Ti3Rh10Pb2O25 (Pca21)
functional: ML-r²SCAN+U
electron effective mass along the c axis: 2.63 m0

Sc6Ag3In (P21/m)
functional: ML-r²SCAN
density of states at the Fermi level: 0.76 per eV per atom